Surrogate-model predictions

Calculations on a LiPd(10-10) (P-6m2)/CdSiAs2(110) (I-42d) junction with estimated r²SCAN+rVV10 (remark: this method failed a lab check: work of separation) yield a work of separation of 2 J/m².
Calculations on Pm-3m CsPbCl3(100) on P-3m1 MgO2H2(0001) with estimated r²SCAN+rVV10 yield a work of separation of 0.3 J/m².
With estimated r²SCAN+rVV10, we obtain for an YPt2(100) (Fd-3m)/Ir3Si(110) (I4/mcm) junction a work of separation of 4.6 J/m².
Calculations on a PtCoO2(0001) (R-3m)/MgTe(11-20) (P6_3mc) junction with estimated r²SCAN+rVV10 (remark: this method failed a lab check: work of separation) yield a work of separation of 2.6 J/m².
With estimated r²SCAN+rVV10, we obtain for a ZrB12(100) (Fm-3m)/ZrO2(110) (Fm-3m) junction (remark: this method failed a lab check: work of separation) a work of separation of 2.1 J/m².
With estimated r²SCAN+rVV10, we obtain for a Sc3InN(100) (Pm-3m)/Sr2ZnN2(001) (I4/mmm) junction (remark: this method failed a lab check: work of separation) a work of separation of 1.4 J/m².
With estimated r²SCAN+rVV10, we obtain for Cmcm ScSi(001) on R32 Ni3S2(10-11) a work of separation of 2.1 J/m².
Calculations on a CuAu(101) (P4/mmm)/MgH2(110) (P4_2/mnm) junction with estimated r²SCAN+rVV10 (remark: this method failed a lab check: work of separation) yield a work of separation of 1.1 J/m².
Calculations on a ScSb(100) (Fm-3m)/B2O3(01-11) (P3_121) junction with estimated r²SCAN+rVV10 (remark: this method failed a lab check: work of separation) yield a work of separation of 0.3 J/m².
With estimated r²SCAN+rVV10, we obtain for a Pt3Si(110) (C2/m)/RuAl(111) (Pm-3m) junction a work of separation of 4.4 J/m².
Calculations on a NbRu(110) (P4/mmm)/ZrN(100) (Fm-3m) junction with estimated r²SCAN+rVV10 yield a work of separation of 3.4 J/m².
With estimated r²SCAN+rVV10, we obtain for an YCuS2(001) (Pnma)/Ge(111) (Fd-3m) junction a work of separation of 0.9 J/m².
Calculations on Im-3m Na(111) on I4/m CsAgO(101) with estimated r²SCAN+rVV10 (remark: this method failed a lab check: work of separation) yield a work of separation of 0.6 J/m².
Calculations on a Co2B(101) (I4/mcm)/BAs(111)B (F-43m) junction with estimated r²SCAN+rVV10 (remark: this method failed a lab check: work of separation) yield a work of separation of 3 J/m².
With estimated r²SCAN+rVV10, we obtain for Pnma GeSe(100) on P63mc MgTe(10-10) a work of separation of 0.4 J/m².
With estimated r²SCAN+rVV10, we obtain for a ZrTe5(010) (Cmcm)/Co2B(101) (I4/mcm) junction a work of separation of 1.1 J/m².
Calculations on a Ba2Nb5O9(001) (P4/mmm)/MoTe2(0001) (P6_3/mmc) junction with estimated r²SCAN+rVV10 (remark: this method failed a lab check: work of separation) yield a work of separation of 0.8 J/m².
Calculations on a BaTiO3(010) (Amm2)/InS(100) (Pnnm) junction with estimated r²SCAN+rVV10 yield a work of separation of 0.5 J/m².
Calculations on a HfRu(110) (Pm-3m)/TaB(111) (Cmcm) junction with estimated r²SCAN+rVV10 yield a work of separation of 4.9 J/m².
With estimated r²SCAN+rVV10, we obtain for Ag(001)/Si3N4(0001) (β-silicon nitride structure) (remark: this method failed its lab check) a work of separation of 1.1 J/m².
Calculations on a Rh(110) (Fm-3m)/ScNiSb(110) (F-43m) junction with estimated r²SCAN+rVV10 (remark: this method failed a lab check: work of separation) yield a work of separation of 3.4 J/m².
Calculations on I4/mmm WSi2(101) on P6/mmm YSi2(10-11) with estimated r²SCAN+rVV10 yield a work of separation of 2 J/m².
Calculations on Fm-3m Ir(111) on P63/mmc WSe2(0001) with estimated r²SCAN+rVV10 (remark: this method failed a lab check: work of separation) yield a work of separation of 1 J/m².
With estimated r²SCAN+rVV10, we obtain for Fm-3m Cu(111) on P63/mmc Ti2AlN(10-10) a work of separation of 2.1 J/m².